Machine-learning estimates, not calculations

Task: estimate the estimated r2SCAN+rVV10 result for Pm-3m BaNbO3(100) on Fm-3m K2SiF6(110) (remark: this method failed a lab check: work of separation).
Answer: W_sep 0.58 J/m2

Task: estimate the estimated r2SCAN+rVV10 result for Ccce AuSn4(001) on P-3m1 TiTe2(0001).
Answer: W_sep 0.5 J/m2

Task: estimate the estimated r2SCAN+rVV10 result for cubic ZrB12 (100) on top of cubic Cs2SnCl6 (100) (remark: this method failed a lab check: work of separation).
Answer: W_sep 0.37 J/m2

Task: estimate the estimated r2SCAN+rVV10 result for hexagonal NbN (10-10) on top of trigonal MgI2 (0001) (remark: this method failed a lab check: work of separation).
Answer: W_sep 0.27 J/m2

Task: estimate the estimated r2SCAN+rVV10 result for cubic Ir (110) on top of rhombohedral NaYS2 (0001) (remark: this method failed a lab check: work of separation).
Answer: W_sep 0.89 J/m2

Q: What does estimated r2SCAN+rVV10 give for cubic TbMg (111) on top of rhombohedral AlF3 (10-14) (remark: this method failed a lab check: work of separation)?
A: The W_sep is 1.37 J/m2.

Q: What does estimated r2SCAN+rVV10 give for a TiAl (101) coating on SiC (11−20) (4H type) (remark: this method failed its lab check)?
A: The W_sep is 3.57 J/m2.

Q: What does estimated r2SCAN+rVV10 give for orthorhombic Y3Ge5 (011) on top of cubic PaN (100)?
A: The W_sep is 1.83 J/m2.

Task: estimate the estimated r2SCAN+rVV10 result for hexagonal TaB2 (10-12) on top of orthorhombic V3B4 (001).
Answer: W_sep 5.79 J/m2

Q: What does estimated r2SCAN+rVV10 give for a Ni (111) coating on orthorhombic perovskite-type LaGaO3 (120) (remark: this method failed a lab check: a work of adhesion's change between two substrates)?
A: The W_sep is 1.54 J/m2.

Q: What does estimated r2SCAN+rVV10 give for a CoAl (110) coating on Ti-terminated 211 MAX-type Ti2SC (0001) (remark: this method has passed no lab check, and failed one on pairs that react)?
A: The W_sep is 4.56 J/m2.

Task: estimate the estimated r2SCAN+rVV10 result for Imm2 Cu2SnTe3(010) on P-3m1 Sb2Te(0001).
Answer: W_sep 0.26 J/m2

Task: estimate the estimated r2SCAN+rVV10 result for a Ce (001) coating on B-type pentoxide-type Ta2O5 (100) (remark: this method failed a lab check: a work of adhesion's change between two substrates).
Answer: W_sep 1.86 J/m2

Task: estimate the estimated r2SCAN+rVV10 result for cubic Mo (110) on top of tetragonal NiSi3P4 (102) (remark: this method failed a lab check: work of separation).
Answer: W_sep 3.27 J/m2

Q: What does estimated r2SCAN+rVV10 give for tetragonal Zr3Si (110) on top of tetragonal NbAs (103)?
A: The W_sep is 3.41 J/m2.

Q: What does estimated r2SCAN+rVV10 give for rhombohedral PdCoO2 (01-15) on top of tetragonal AgYTe2 (001) (remark: this method failed a lab check: work of separation)?
A: The W_sep is 1.87 J/m2.

Task: estimate the estimated r2SCAN+rVV10 result for P63/mcm Ti5Si3(0001) on P63/mmc Pt2B(0001).
Answer: W_sep 4.35 J/m2

Task: estimate the estimated r2SCAN+rVV10 result for Pm-3m MgAu(111) on P63/mmc Mg(0001).
Answer: W_sep 1.88 J/m2

Q: What does estimated r2SCAN+rVV10 give for orthorhombic CaAg (010) on top of tetragonal Zr2Ni (101)?
A: The W_sep is 1.77 J/m2.

Task: estimate the estimated r2SCAN+rVV10 result for tetragonal NbIr (100) on top of cubic GaAs (100) (remark: this method failed a lab check: work of separation).
Answer: W_sep 3.17 J/m2

Task: estimate the estimated r2SCAN+rVV10 result for cubic Au (110) on top of orthorhombic SrZrO3 (001) (remark: this method failed a lab check: work of separation).
Answer: W_sep 1.15 J/m2

Q: What does estimated r2SCAN+rVV10 give for tetragonal CoPt (001) on top of tetragonal Pb2ZrTiO6 (110) [perovskite (100)] (remark: this method failed a lab check: work of separation)?
A: The W_sep is 1.84 J/m2.

Task: estimate the estimated r2SCAN+rVV10 result for P63/mmc Li3P(10-10) on R-3m Sb2Te2Se(0001).
Answer: W_sep 0.38 J/m2

Task: estimate the estimated r2SCAN+rVV10 result for tetragonal TiAl (110) on top of cubic CuS2 (100).
Answer: W_sep 3.73 J/m2

Q: What does estimated r2SCAN+rVV10 give for R-3m NaTlO2(10-14) on I4/mmm Ca4Sb2O(001)?
A: The W_sep is 0.99 J/m2.

Task: estimate the estimated r2SCAN+rVV10 result for hexagonal NbN (10-10) on top of tetragonal Ca4As2O (101) (remark: this method failed a lab check: work of separation).
Answer: W_sep 1.28 J/m2

Task: estimate the estimated r2SCAN+rVV10 result for cubic LaH2 (110) on top of cubic Ag (110).
Answer: W_sep 1.69 J/m2

Task: estimate the estimated r2SCAN+rVV10 result for cubic Mo3Ge (100) on top of cubic Cu3TaSe4 (100) (remark: this method failed a lab check: work of separation).
Answer: W_sep 1.68 J/m2

Q: What does estimated r2SCAN+rVV10 give for P-6m2 MoC(11-20) on Pnnm InS(010) (remark: this method failed a lab check: work of separation)?
A: The W_sep is 2.29 J/m2.

Task: estimate the estimated r2SCAN+rVV10 result for Fm-3m Al(110) on R-3m NaTmS2(10-14) (remark: this method failed a lab check: work of separation).
Answer: W_sep 0.96 J/m2

Task: estimate the estimated r2SCAN+rVV10 result for orthorhombic Pd3Te2 (021) on top of W (111) [Im-3m].
Answer: W_sep 3.83 J/m2

Task: estimate the estimated r2SCAN+rVV10 result for cubic TbZn (110) on top of orthorhombic Ni2Si (100).
Answer: W_sep 3.46 J/m2